Rough figures, taken from calculations and perturbed at random.

At the approximate r2SCAN+rVV10 with HSE06 band edges level, the electron barrier height for Fm-3m LuS(100) on P6/mmm Li3N(10-10) (remark: this method failed a lab check: a barrier's change between two metals on one substrate) is about -0.69 eV.
Modelling Sb(0001) bonded to SnO2(100) with approximate r2SCAN+rVV10 with HSE06 band edges, one finds that the electron barrier height is -0.2 eV.
The approximate r2SCAN+rVV10 with HSE06 band edges number for the electron barrier height of tetragonal TaNi2(110) on tetragonal BaO2(001) (remark: this method failed a lab check: a barrier's change between two metals on one substrate) is 2.9 eV.
In the case of ZrNi2Si2 on AlN(10-10) (remark: this method failed its lab check), the electron barrier height from approximate r2SCAN with HSE06 band edges is 2.4 eV.
The entry for Bi(0001) bonded to LiYF4(112) records the approximate r2SCAN+rVV10 with HSE06 band edges electron barrier height as about 4.61 eV.
Estimated electron barrier height for hexagonal YB2(11-20) on tetragonal Cu2CdGeSe4(001) (remark: this method failed a lab check: a barrier's change between two metals on one substrate) (approximate r2SCAN+rVV10 with HSE06 band edges): -0.21 eV.
Estimated electron barrier height for Au deposited on Ge(111) (approximate r2SCAN with HSE06 band edges): about 0.24 eV.
For a system consisting of Ru2Si deposited on InP(110) (remark: this method failed a lab check: a barrier's change between two contacts on one III–V crystal; this method failed a lab check: a barrier's change between two nitrides or other such compounds on Si or Ge), the approximate r2SCAN with HSE06 band edges electron barrier height is 0.2 eV.
The approximate r2SCAN+rVV10 with HSE06 band edges number for the electron barrier height of cubic YbIn(100) on orthorhombic GeAsSe(001) (remark: this method failed a lab check: a barrier's change between two metals on one substrate) is about 1.82 eV.
For PtSn4 deposited on ZnO(000-1) (remark: this method failed its lab check), approximate r2SCAN with HSE06 band edges gives the electron barrier height as 0.04 eV.
We consider Fe(110)/single-layer ZrS2 (remark: this method failed a lab check: a barrier's change between two contacts, against spectra), for which the approximate r2SCAN+rVV10 with HSE06 band edges electron barrier height is 0.12 eV.
As for cubic NdZn(100) on cubic Ge(100) (remark: this method failed a lab check: a barrier's change between two metals on one substrate; 4f levels left out), the electron barrier height with approximate r2SCAN+rVV10 with HSE06 band edges comes out at about 0.7 eV.
Approximate r2SCAN with HSE06 band edges predicts the electron barrier height for IrSn2 deposited on AlN(10-10) (remark: this method failed its lab check) to be about 2.72 eV.
For ScAs deposited on β-Ga2O3(100) (remark: this method failed its lab check), the electron barrier height at the approximate r2SCAN with HSE06 band edges level of theory is 0.2 eV.
Modelling hexagonal V2AlC(0001) on tetragonal PbTiO3(100) (remark: this method failed a lab check: a barrier's change between two metals on one substrate) with approximate r2SCAN+rVV10 with HSE06 band edges, one finds that the electron barrier height is -0.14 eV.
With exchange and correlation described by approximate r2SCAN+rVV10 with HSE06 band edges, the electron barrier height for Pd(111) bonded to Al-terminated LiAlO2(101) is 3.67 eV.
We report the approximate r2SCAN+rVV10 with HSE06 band edges electron barrier height for hexagonal NbN(10-10) on cubic UO3(100) (remark: this method failed a lab check: a barrier's change between two metals on one substrate) as about 0.68 eV.
With exchange and correlation described by approximate r2SCAN with HSE06 band edges, the electron barrier height for PtSn2 deposited on 3C-SiC(100) (remark: this method failed its lab check) is 0.85 eV.
